These calculated values have been blurred a little, so none is exact.

The predicted lowest energy found relative to the nearest pair (charge 0, 3.4 Å apart) for the germanium-nitrogen pair (Ge_Ga–N_O) in β-gallia (C2/m), using approximate r²SCAN, is 0.68 eV.
Based on approximate r²SCAN, the lowest energy found relative to the nearest pair (charge +1, 4.87 Å apart) for the yttrium-vacancy pair (Y_Hf–V_O) in monoclinic hafnium dioxide is estimated at about 0.43 eV.
Evaluating the lowest energy found relative to the nearest pair (charge 0, 3.61 Å apart) for the zinc-vacancy pair (Zn_Sn–V_O) in cassiterite (tin(IV) oxide) with approximate r²SCAN gives about 1.12 eV.
Turning to Ga on In's site next to a vacancy of O in bixbyite In2O3 (Ia-3), the approximate r²SCAN lowest energy found relative to the nearest pair (charge +2, 4.31 Å apart) amounts to 0.5 eV.
What does approximate r²SCAN give for the lowest energy found relative to the nearest pair (charge -2, 4.37 Å apart) of Zr on Al's site next to a vacancy of Al in wurtzite AlN (P63mc)? about 0.9 eV.
The value we adopt for the approximate r²SCAN lowest energy found relative to the nearest pair (charge +2, 5.45 Å apart) of the phosphorus-phosphorus pair (P_Si–P_Si) in elemental silicon is about -0.5 eV.
Modelling the gallium-vacancy pair (Ga_In–V_O) in bixbyite indium sesquioxide with approximate r²SCAN, one finds that the lowest energy found relative to the nearest pair (charge +2, 4.98 Å apart) is 0.18 eV.
The entry for Cl on O's site next to Na on Zn's site in wurtzite ZnO (P63mc) records the approximate r²SCAN lowest energy found relative to the nearest pair (charge 0, 4.57 Å apart) as about 0.25 eV.
The approximate r²SCAN number for the lowest energy found relative to the nearest pair (charge +2, 4.36 Å apart) of arsenic at the silicon position adjacent to vanadium at the silicon position in 4H-carborundum (P63mc) is about 0.08 eV.
At the approximate r²SCAN level, the lowest energy found relative to the nearest pair (charge 0, 4.17 Å apart) for C on O's site next to a vacancy of O in monoclinic HfO2 (P21/c) is about 1.1 eV.
Approximate r²SCAN predicts the lowest energy found relative to the nearest pair (charge +3, 4.26 Å apart) for the tantalum-vacancy pair (Ta_Sn–V_O) in rutile tin(IV) oxide to be about -0.31 eV.
The approximate r²SCAN lowest energy found relative to the nearest pair (charge +1, 4.87 Å apart) for the indium-vacancy pair (In_Hf–V_O) in m-hafnium dioxide is 0.8 eV.
With the approximate r²SCAN functional, the lowest energy found relative to the nearest pair (charge +2, 4.9 Å apart) for the fluorine-fluorine pair (F_O–F_O) in antiferrodistortive strontium titanium oxide (remark: sensitive to the host's soft mode; the perfect host can distort, which the reference lacks) works out to about -0.08 eV.
Going by approximate r²SCAN, the lowest energy found relative to the nearest pair (charge -1, 3.38 Å apart) for C on N's site next to Ge on Si's site in β-Si3N4 (P63/m) should be 0.03 eV.
At the approximate r²SCAN level, the lowest energy found relative to the nearest pair (charge -2, 4.34 Å apart) for the nitrogen-nitrogen pair (N_O–N_O) in cubic scandium(III) oxide is -0.2 eV.
Based on approximate r²SCAN, the lowest energy found relative to the nearest pair (charge 0, 4.7 Å apart) for the beryllium-selenium pair (Be_Ga–Se_As) in gallium monoarsenide is estimated at 0.10 eV.
In this work, the lowest energy found relative to the nearest pair (charge +1, 3.79 Å apart) for Cl on O's site next to Mg on Zn's site in wurtzite ZnO (P63mc) at the approximate r²SCAN level is about -0.05 eV.
